# Output of a DFT surrogate for materials that may not exist

When a (1 0 0)-oriented surface of BaCuTi2O6 (I4mm) is calculated with ML-r2SCAN, the valence band maximum below the vacuum level is 5.96 eV.

When a (0001)-oriented surface of Dy12Nb2W2O29 (R-3) is calculated with ML-r2SCAN (remark: 4f levels left out), the valence band maximum below the vacuum level is 6.40 eV.

When a (0 0 1)-oriented surface of Rb2YAcS4 (P2/m) is calculated with ML-r2SCAN, the valence band maximum below the vacuum level is 2.27 eV.

We ran ML-r2SCAN on a (0 1 0)-oriented surface of Hg5GeS6 (Cm) and found that its valence band maximum below the vacuum level is 5.74 eV.

We ran ML-r2SCAN on a (11-20)-oriented surface of Ba3Ra2Ga10O20 (R3) and found that its valence band maximum below the vacuum level is 5.23 eV.

When a (1 0 -1)-oriented surface of Ra2GeO4 (P21/c) is calculated with ML-r2SCAN, the valence band maximum below the vacuum level is 4.70 eV.

We ran ML-r2SCAN+rVV10 on a (0001)-oriented surface of CaGa2Se4 (P-3m1) and found that its valence band maximum below the vacuum level is 5.31 eV.

When a (1 0 0)-oriented surface of Ba2SiSe4 (P21/c) is calculated with ML-r2SCAN+rVV10, the valence band maximum below the vacuum level is 4.80 eV.

We ran ML-r2SCAN on a (1 2 0)-oriented surface of Mg16Cr7N24Te (Pm) and found that its valence band maximum below the vacuum level is 4.01 eV.

We ran ML-r2SCAN on the (210) surface of Mn8Te3Se2S3 (Pmn21) and found that its valence band maximum below the vacuum level is 5.49 eV.

When the (010) surface of C2H5N2Cl (Cmc21) is calculated with ML-r2SCAN+rVV10, the valence band maximum below the vacuum level is 6.60 eV.

We ran ML-r2SCAN on a (3 1 0)-oriented surface of Li2CuCoO4 (P2/m) and found that its valence band maximum below the vacuum level is 5.21 eV.

We ran ML-r2SCAN+U on the (100) surface of BaLaTi2O5N (Pmc21) and found that its valence band maximum below the vacuum level is 4.45 eV.

We ran ML-r2SCAN+rVV10 on the (110) surface of Ag2TeO5 (Cc) and found that its valence band maximum below the vacuum level is 6.60 eV.

We ran ML-r2SCAN+rVV10 on a (2 1 1)-oriented surface of B4H10 (P21/c) and found that its valence band maximum below the vacuum level is 7.90 eV.

We ran ML-r2SCAN on the (021) surface of ZnSnSiO5 (C2/c) and found that its valence band maximum below the vacuum level is 7.03 eV.

When a (2 0 1)-oriented surface of Sr2PtO4 (Pbam) is calculated with ML-r2SCAN, the valence band maximum below the vacuum level is 3.20 eV.

When a (1 0 0)-oriented surface of ZnSn2HgBP5 (Pma2) is calculated with ML-r2SCAN, the valence band maximum below the vacuum level is 5.22 eV.

When a (2 1 -3)-oriented surface of PbMn2O5 (P-1) is calculated with ML-r2SCAN, the valence band maximum below the vacuum level is 5.37 eV.

When a (1 1 1)-oriented surface of Ba2LaWO6 (C2/m) is calculated with ML-r2SCAN, the valence band maximum below the vacuum level is 3.04 eV.

We ran ML-r2SCAN+rVV10 on a (3 1 1)-oriented surface of BaGe2Te3Se2 (Fd-3m) and found that its valence band maximum below the vacuum level is 5.09 eV.

We ran ML-r2SCAN+rVV10 on a (0001)-oriented surface of Bi3GaAl2Mo2S13 (P312) and found that its valence band maximum below the vacuum level is 5.23 eV.

We ran ML-r2SCAN on a (0 0 1)-oriented surface of Bi2SeS2 (P21/m) and found that its valence band maximum below the vacuum level is 5.83 eV.

We ran ML-r2SCAN on a (0 0 1)-oriented surface of FrCaAsO4 (P21/m) and found that its valence band maximum below the vacuum level is 4.96 eV.